Machine-learning estimates, not calculations

surrogate r²SCAN+rVV10 predicts that Im-3m V(110) on R3m CsGeI3(11-20) (remark: this method failed a lab check: work of separation) has a work of separation (WoS) of 1.72 J m⁻².
surrogate r²SCAN+rVV10 gives a film of orthorhombic Cs2S (100) on orthorhombic MoO3 (100) a work of separation (WoS) of 0.75 J m⁻².
surrogate r²SCAN+rVV10 gives a film of rhombohedral KLaS2 (10-11) on cubic LiI (111) a work of separation (WoS) of 0.63 J m⁻².
surrogate r²SCAN+rVV10 gives P6/mmm LaGa2(0001) on P63/mmc Hf3Al3C5(0001) a work of separation (WoS) of 2.34 J m⁻².